Output of a DFT surrogate for possibly hypothetical materials (not first-principles results)

When the (10-10) strontium metaantimonate surface (#162) (from the bulk band edges) is calculated with ML-r2SCAN, the electron affinity is 3.86 eV.
We ran ML-HSE06 on the (001) surface of Sc2O(PO4) (P-1) (from the bulk band edges) and found that its electron affinity is 1.86 eV.
When the (001) C12H36AgBiBr12N4 surface (#2) (from the bulk band edges) is calculated with ML-r2SCAN+rVV10, the electron affinity is 3.49 eV.
When the (100) B6 Co4 O13 surface (#217) (from the bulk band edges) is calculated with ML-HSE06, the electron affinity is 3.35 eV.
When the (100) As4 Bi2 Hg2 O12 Zn1 surface (#14) (from the bulk band edges) is calculated with ML-r2SCAN+rVV10, the electron affinity is 3.01 eV.
We ran ML-HSE06 on the (210) Na3 Te4 V1 surface (#215) (from the bulk band edges) and found that its electron affinity is 3.54 eV.
We ran ML-r2SCAN on the (001) O6 S2 Si1 surface (#14) (from the bulk band edges) and found that its electron affinity is 3.27 eV.
We ran ML-r2SCAN+U on the (111) potassium nickel trifluoride surface (#221) (from the bulk band edges) and found that its electron affinity is 2.09 eV.
We ran ML-HSE06 on the (101) F1 Li1 O4 Se1 Zn1 surface (#62) (from the bulk band edges) and found that its electron affinity is 3.50 eV.
When the (10-11) Mg1 O3 Pd1 surface (#148) (from the bulk band edges) is calculated with ML-r2SCAN, the electron affinity is 5.06 eV.
We ran ML-r2SCAN on the (100) Ce1 Ge1 O7 Y2 surface (#2) (from the bulk band edges) and found that its electron affinity is 4.15 eV.
We ran ML-HSE06 on the (110) tungsten trioxide surface (#33) (from the bulk band edges) and found that its electron affinity is 6.08 eV.
We ran ML-HSE06 on the (010) Br2 V1 Zr1 surface (#1) (from the bulk band edges) and found that its electron affinity is 3.36 eV.
We ran ML-HSE06 on the (0001) Ba1 Lu2 O4 surface (#182) (from the bulk band edges) and found that its electron affinity is -0.80 eV.
When the (001) Li5 O5 Pa1 surface (#12) (from the bulk band edges) is calculated with ML-r2SCAN, the electron affinity is 0.79 eV.
We ran ML-r2SCAN+rVV10 on the (110) antifluorite potassium telluride surface (from the bulk band edges) and found that its electron affinity is 1.86 eV.